Surrogate-model predictions for materials that may not exist (not simulated directly)

When rhombohedral Hf2ZrW2C5 [R-3m] is calculated with ML-DFT (r2SCAN), the Fermi-level density of states is 0.227 per eV per atom.
We ran ML-r2SCAN+rVV10 on hexagonal Sr2RhAs [P6/m] and found that its Fermi-level density of states is 0.287 per eV per atom.
When hexagonal Sc3Ru3As2Sn [P-62m] is calculated with ML-DFT (r2SCAN), the Fermi-level density of states is 0.280 per eV per atom.
We ran ML-DFT (r2SCAN) on orthorhombic La2WAsZn4 [Amm2] and found that its Fermi-level density of states is 0.455 per eV per atom.
When Sc6MoAu5 [Immm] is calculated with ML-DFT (r2SCAN), the Fermi-level density of states is 0.697 per eV per atom.
When cubic YScInGa [F-43m] is calculated with ML-DFT (r2SCAN), the Fermi-level density of states is 0.465 per eV per atom.
We ran ML-DFT (r2SCAN) on Zr2MnIr9 [Cmmm] and found that its Fermi-level density of states is 0.71 per eV per atom.
When Zr2Ti2BiSb [I4mm] is calculated with ML-DFT (r2SCAN), the Fermi-level density of states is 0.512 per eV per atom.
We ran ML-DFT (r2SCAN) on triclinic Li7Sc7Sn3Ru14Au [P1] and found that its Fermi-level density of states is 0.590 per eV per atom.
We ran ML-DFT (r2SCAN) on CaAs2Ir9 [R-3m] and found that its Fermi-level density of states is 0.74 per eV per atom.
We ran ML-DFT (r2SCAN) on Sc2MoRu5B2 [P4/mbm] and found that its Fermi-level density of states is 0.522 per eV per atom.
When SrCaAu2Ga2 [P-3m1] is calculated with ML-DFT (r2SCAN), the Fermi-level density of states is 0.593 per eV per atom.
When orthorhombic Ca3Mg3Ga8 [Immm] is calculated with ML-DFT (r2SCAN), the Fermi-level density of states is 0.277 per eV per atom.
We ran ML-DFT (r2SCAN) on Sr3PdAl3Si2 [P-62m] and found that its Fermi-level density of states is 0.402 per eV per atom.
We ran ML-DFT (r2SCAN) on tetragonal La4NiGa [I422] and found that its Fermi-level density of states is 0.97 per eV per atom.
When monoclinic Zr6Sn3O2 [C2/m] is calculated with ML-DFT (r2SCAN), the Fermi-level density of states is 0.506 per eV per atom.